Estimates, from a fitted model

For each compound: ML-estimated phonon thermal conductivity [W/(m K)]; ML-estimated volume per atom [Å³ per atom]; ML-estimated shear modulus [gigapascals]
Ca0.9024Sr0.0576Mg4Sb11.94 = 1.10, 28.2, 22.3
Fe3Ge1.6Si0.4Te6 = 1.32, 24.9, 16.0
Ba3GaSb3 = 0.81, 37.5, 18.3
Zr2Mn3S7 = 2.57, 20.3, 30.5
SiSnSe3 = 1.06, 26.4, 13.5
DyAs0.05S0.95 = 20.9, 20.8, 49.9
YZn3As3 = 2.92, 21.1, 39.9
AlGe = 5.6, 20.3, 39.6